Estimated by a model fitted to DFT

compound  symmetry  case  method  remark  result
polar orthorhombic HfO2  -  Ta-on-Hf substitution immediately neighbouring an extra Cr atom between lattice sites  ML-predicted HSE06  -  charge-neutral pair binding energy 0.69 eV
3C-SiC  F-43m  arsenic atom occupying a carbon site next to a chlorine interstitial  estimated HSE06  -  binding energy of the 0 complex 0.55 eV
monoclinic ZrO2  -  Ba_Zr-Cr_i pair  ML-HSE06  -  reaction energy gain for Ba_Zr(-2) + Cr_i(+3) → Ba_Zr–Cr_i(+1) 1.77 eV
zinc-blende SiGe  F-43m  Mg_Ge-Se_Si pair, an ordered alloy  ML-estimated HSE06  -  binding energy of the complex formed via Mg_Ge(-2) + Se_Si(+2) → Mg_Ge–Se_Si(0) 2.08 eV
wurtzite GaN  -  Ca_Ga-K_Ga pair  ML-estimated HSE06  shallow levels aren't counted  transition level below conduction band (-2/-3) 1.2 eV
α-quartz SiO2  P3221  Ag at a Si site next to a K atom at an interstitial site  ML-predicted HSE06  -  binding energy with pair and constituents neutral 7.9 eV
Si  Fd-3m  Zr interstitial [+1], diamond-cubic  estimated HSE06  -  migration barrier 2.43 eV
cubic Sc2O3  -  Zr_Sc-H_i pair  estimated HSE06  shallow levels aren't counted  0/-2 level, VBM-referenced 5.5 eV
zinc-blende GaAs  -  complex of Li at a Ga site and a Ti atom occupying a Ga site  ML-predicted HSE06  -  neutral-state association energy 1.04 eV
monoclinic Ga2O3  -  first-neighbour pair formed by a single B atom replacing Ga and Li at a site normally held by Ga  surrogate HSE06  -  binding energy (positive if they attract) (between neutral defects) 0.6 eV
rock-salt MgO  -  B_Mg-Ba_Mg complex  ML-estimated HSE06  -  pair binding energy for a Fermi level at the valence band's top 0.71 eV
rutile GeO2  -  nearest-neighbour configuration of a single Sn atom replacing Ge and substitutional C on the O site  estimated HSE06  -  binding energy (positive if they attract) (C_O(0) + Sn_Ge(0) → C_O–Sn_Ge(0)) 0.14 eV
sapphire (Al2O3)  -  vanadium in an interstitial position next to copper in an interstitial position  estimated DFT-HSE06  -  binding energy (positive if they attract) (Cu_i(+1) + vanadium_i(+1) → Cu_i–vanadium_i(+2)) 0.3 eV
ZrN  Fm-3m  substitutional Sn on the N sublattice diffusing with a N vacancy, rock-salt  surrogate r2SCAN  -  hopping barrier for long-range diffusion 4.08 eV
alpha-SnO  -  Hf substituting for Sn adjacent to I at a site normally held by O  estimated HSE06  -  binding energy for Hf_Sn(0) + I_O(+1) → Hf_Sn–I_O(+1) 0.12 eV
rhombohedral LaAlO3  -  Co_i-Fe_i complex  ML-estimated HSE06  shallow levels aren't counted  (+5/+4) level measured from the valence band maximum 1.06 eV
h-BN  -  Se_N-Be_i pair  surrogate HSE06  -  binding energy (positive if they attract) (Se_N(+1) + Be_i(+2) → Se_N–Be_i(+3)) -1.76 eV
bixbyite In2O3  -  nearest-neighbor pair of a N interstitial and Al replacing an In atom  ML-estimated HSE06  -  pair binding energy for a Fermi level at the host's own trapped hole's level 0.62 eV